ML-r2SCAN meta-GGA gives the (11-22) Cr3 S1 Ti5 surface in P6_3/mcm, No. 193 a r²SCAN adsorption energy of F of -2.85 eV.
ML-BEEF-vdW, on RPBE's structures gives the (010) surface of Y2Ni2Pd in Cmmm an energy of adsorption E_ad of oxygen at the BEEF-vdW level of -1.96 eV.
an ML model of the study of adsorption in HSE06 (starting from r2SCAN's structures) predicts that the (201) Ca3 Si4 Zn4 surface in Cmmm, No. 65 has a ΔE_H* (HSE06) of -0.56 eV.
ML-RPBE predicts that the (021) Ac3 Ca1 N4 surface in Cmmm, No. 65 has an E_ads(N) from RPBE of 0.31 eV.
an ML model of the study of adsorption in HSE06+D4 (starting from r2SCAN's structures) predicts that the (12-30) Au47 Ge6 Pd1 surface in P-6, No. 174 has a CO adsorption energy (HSE06+D4) of -0.82 eV.
ML-RPBE gives the (110) C8 Ta1 Ti7 surface in Fm-3m, No. 225 an E_ads(O) from RPBE of -0.84 eV.
an ML model of the study of adsorption in HSE06+D4 (starting from r2SCAN's structures) predicts that the (001) N1 P2 Sr6 surface in P2_1/c, No. 14 has an OH adsorption energy (HSE06+D4) of -2.64 eV.
an ML model of the study of adsorption in HSE06+D4 (starting from r2SCAN's structures) predicts that the (10-14) Al7 Sr3 Zn2 surface in R-3m, No. 166 has an adsorption energy ΔE_H calculated with HSE06+D4 of -0.52 eV.
an ML model of the study of adsorption in HSE06 (starting from r2SCAN's structures) predicts that the (001) Mo7 O24 Sr4 V1 surface in P-1, No. 2 has a ΔE_O* (HSE06) of 0.80 eV.
ML-RPBE predicts that the (311) Mn4 Mo1 Zn1 surface in F-43m, No. 216 has an E_ads(N) from RPBE of -1.55 eV.
ML-RPBE gives the (110) Ge1 Sb2 Zn1 surface in I-42d, No. 122 an E_ads(O) from RPBE of 0.78 eV.
ML-r2SCAN meta-GGA gives the (100) S1 Y1 surface in Fm-3m, No. 225 a CO adsorption energy (r2SCAN) of -0.75 eV.
an ML model of the study of adsorption in HSE06 (starting from r2SCAN's structures) gives the (111) Cu2 Pd25 Ru3 Sn1 surface in P4_2/mmc, No. 131 a ΔE_F* (HSE06) of -0.06 eV.
ML-r2SCAN meta-GGA gives the (100) eta-carbide Nb4Ni2C surface a r²SCAN adsorption energy of F of -2.49 eV.
ML-r2SCAN meta-GGA gives the (131) Al2 Ga4 La3 surface in C2/m, No. 12 a r²SCAN adsorption energy of O of -2.34 eV.
ML-RPBE gives the (101) Ge1 Mn1 Tb1 surface in Pnma, No. 62 an E_ads(H) from RPBE of -0.88 eV.
an ML model of the study of adsorption in HSE06+D4 (starting from r2SCAN+rVV10's structures) gives the (120) Au1 Cu1 La2 surface in Amm2, No. 38 an adsorption energy ΔE_H calculated with HSE06+D4 of -0.88 eV.
ML-r2SCAN meta-GGA predicts that the (103) surface of Ti3BN2 in Immm has a CO adsorption energy (r2SCAN) of -1.38 eV.
ML-RPBE predicts that the (001) Se3 Te2 surface in I4/mmm, No. 139 has an E_ads(N) from RPBE of 2.13 eV.
an ML model of the study of adsorption in HSE06 (starting from r2SCAN's structures) predicts that the (010) Ag2 Fe1 Se4 Sn1 surface in Pmn2_1, No. 31 has a ΔE_H* (HSE06) of 0.93 eV.
ML-RPBE gives the (11-22) As2 Cr1 Zr1 surface in P-3m1, No. 164 an E_ads(O) from RPBE of -1.08 eV.
an ML model of the study of adsorption in HSE06+D4 (starting from r2SCAN's structures) gives the (011) Co1 Ga1 Ni2 surface in Pmmm, No. 47 an adsorption energy ΔE_O calculated with HSE06+D4 of 0.08 eV.
ML-r2SCAN meta-GGA gives the (001) Rb1 Se3 Tl1 surface in P2_1/c, No. 14 a CH3 adsorption energy (r2SCAN) of 1.29 eV.
ML-RPBE predicts that the (110) Bi2 Fe1 surface in I4/mcm, No. 140 has an E_ads(N) from RPBE of 0.61 eV.